{"compound": "intermetallic Sr2Ca3Pt4", "space_group": "P21/c", "method": "ML-r²SCAN", "electrical resistivity times electron mean free path (ρ·λ) for transport along the best axis [×10⁻¹⁶ Ω m²]": 34.6}
{"compound": "Cr6MoO12", "space_group": "R-3", "system": "(0001) surface", "method": "ML-r²SCAN", "tensile surface stress τ averaged over in-plane directions [N/m]": -0.24}
{"compound": "LaScO2Te", "space_group": "I4mm", "method": "ML-r²SCAN", "ω_LO,max [1/cm]": 596}
{"compound": "Rb3NiGe2S6", "space_group": "P1", "system": "at 300 K", "method": "ML-r2SCAN+rVV10", "percentage contribution of tunneling to thermal conductivity": 19.9}